Machine-learning estimates, not calculations

According to ML-predicted r²SCAN+rVV10, orthorhombic ZrPtGe(001) deposited on cubic PbTe(100) (remark: this method failed a lab check: work of separation) has an ideal work of separation of 1.4 J m-2.
According to ML-predicted r²SCAN+rVV10, hexagonal Zr₅Si₃(101̄0) deposited on tetragonal SrTiN₂(001) (remark: this method failed a lab check: work of separation) has an ideal work of separation of 1.8 J m-2.
According to ML-predicted r²SCAN+rVV10, orthorhombic MoO₃(100) deposited on monoclinic AlNbO₄(001) has an ideal work of separation of 0.3 J m-2.
According to ML-predicted r²SCAN+rVV10, tetragonal GeO₂(101) deposited on rhombohedral SmSI(0001) has an ideal work of separation of 0.2 J m-2.
According to ML-predicted r²SCAN+rVV10, bcc Cr(100) deposited on monoclinic BaBiO₃(111) (remark: this method failed a lab check: work of separation) has an ideal work of separation of 3 J m-2.
According to ML-predicted r²SCAN+rVV10, Pm-3m MgPd(110) on I4/mmm TiGa3(112) has an ideal work of separation of 2.4 J m-2.
According to ML-predicted r²SCAN+rVV10, R-3c NaNO3(0001) on P4bm Ba2TiSi2O8(100) has an ideal work of separation of 0.8 J m-2.
At the ML-predicted r²SCAN+rVV10 level, cubic AuZn(100) deposited on orthorhombic Bi₂TeO₅(100) (remark: this method failed a lab check: work of separation) shows an ideal work of separation of 0.8 J m-2.
According to ML-predicted r²SCAN+rVV10, hexagonal Mo₂GaC(101̄0) deposited on cubic TiW(110) [bcc (110)] has an ideal work of separation of 4.1 J m-2.
At the ML-predicted r²SCAN+rVV10 level, orthorhombic W₂C(010) deposited on cubic Ge(111) (remark: this method failed a lab check: work of separation) shows an ideal work of separation of 2.9 J m-2.
At the ML-predicted r²SCAN+rVV10 level, hexagonal Zr(0001) deposited on CaFe2O4-type SrIn₂O₄(100) (remark: this method failed a lab check: work of separation) shows an ideal work of separation of 4.3 J m-2.
According to ML-predicted r²SCAN+rVV10, Fddd TiSi2(010) on Fm-3m TbAs(100) has an ideal work of separation of 1.4 J m-2.